crystal & symmetry & functional & remark & result \\
\hline
amorphous hafnium silicon oxynitride (Si/(Hf+Si) = 0.3, N/(N+O) = 0.11) & - & ML-r²SCAN+rVV10 & a learned potential made the glass & elastic modulus (E) 129 GPa \\
Pt3Ti on amorphous HfSiO4 & - & ML-DFT (r2SCAN) & a learned potential made the glass; this method failed a lab check & metal gate effective work function 4.91 eV \\
CaV$_{6}$Co$_{2}$O$_{14}$ & P-31m, trigonal & ML-r²SCAN+U & without LO-TO splitting & highest phonon wavenumber at q = 0 (without LO–TO splitting) 726 cm-1 \\
Ce$_{2}$CoSn$_{2}$ & R3m, rhombohedral & ML-DFT (r2SCAN) & - & compression modulus 59 GPa \\
RuMgO(BO3) & Pnma & ML-hybrid DFT (HSE06) & - & predicted band gap 1.85 eV \\
ZrVO$_{2}$Cl$_{2}$ & Pmm2, orthorhombic & ML-r²SCAN+U & - & heat of formation -2.63 eV/atom \\
orthorhombic lanthanum yttrium oxide (100) with a zinc-blende zinc telluride (110) overlayer & - & ML-r²SCAN+rVV10 with HSE06 band edges & - & VBO (ZnTe relative to LaYO$_{3}$) 2.31 eV \\
R3m CsGeI3(11-20) on Cmc21 BaMgF4(010) & - & ML-r²SCAN+rVV10 & this method failed a lab check & work of interfacial separation 0.21 J m⁻² \\
C11H17CdCl2N3 & P-1 & ML-r²SCAN+rVV10 & - & predicted band gap 3.67 eV \\
Be$_{2}$Si$_{2}$C$_{3}$ & I-4m2, tetragonal & ML-hybrid DFT (HSE06) & - & predicted band gap 1.56 eV \\
R3c BaB2O4(11-20) on C2/m BiS2(10-1) & - & ML-r²SCAN+rVV10 with HSE06 band edges & - & VBO (BaB$_{2}$O$_{4}$ relative to BiS$_{2}$) -2.34 eV \\
a-Si$_{0.81}$Al$_{0.19}$O$_{1.91}$ & - & ML-DFT (r2SCAN) & a learned potential made the glass & energy of formation (E$_{form}$) -2.93 eV/atom \\